We used a machine-learned model to estimate what the named method would give for every value below; these are not calculations or measurements. Some random noise has been added.

Method: surrogate r2SCAN+rVV10; property: film-substrate work of separation (including relaxation, with the impurity remaining on the surface where it is more stable); structure: Nb(110) in contact with baddeleyite-structured HfO2(-111) across an interface containing 4.6e14 fluorine atoms per square centimetre (remark: this method failed a lab check: a work of adhesion's change between two substrates); value: 1.3 J m-2.
The surrogate HSE06 functional places the E_bind (positive if bound) for neutral pair from neutral constituents for Na on Ge's site next to Sr on Si's site in zinc-blende SiGe (F-43m, an ordered alloy) at about 3.3 eV.
According to surrogate r²SCAN, the bulk-to-interface segregation energy for oxygen at an interstitial site at the PdSi/Ge(111) interface (remark: an idealized interface) equals -1.0 eV.
The interstitial trapping energy obtained with surrogate HSE06 for diamond-cubic germanium containing one lithium atom in an interstitial position attached to the vacancy-dopant cluster Zn2V (remark: all defects neutral) is about 1.6 eV.
Going by surrogate r²SCAN, the relaxed separation work (lower of the values for leaving the impurity on the film or on the substrate) for Au(001) in contact with ZnF2(110) across an interface containing zirconium at a coverage of 0.92 ML (remark: not checked against measurements) should be 2.2 J m-2.
The surrogate HSE06 number for the binding energy for neutral pair from neutral constituents (energy cost of separating the pair) of Sr on Ga's site next to interstitial vanadium in CuAu-I ordered InGaAs2 (P-4m2, an ordered alloy) is 1.4 eV.
With exchange and correlation described by surrogate HSE06, the binding energy (neutral pair from neutral constituents, positive = bound) for Zn on Ga's site next to interstitial Na in zinc-blende GaSb (F-43m) is 1.5 eV.
Estimated relaxed separation work (lower of the values for leaving the impurity on the film or on the substrate) for a film of Pt3Sn(111) on O-ended PdCoO2(0001) with 3.4e14 atoms/cm² of manganese at the interface (remark: not checked against measurements) (surrogate r²SCAN): 1.9 J m-2.
Method: surrogate HSE06; property: pairing energy (isolated neutral defects minus neutral pair, positive if bound); structure: the nearest-neighbour pair of a single niobium adatom and an adsorbed ruthenium atom in 1L-MoSe2; value: 2.8 eV.
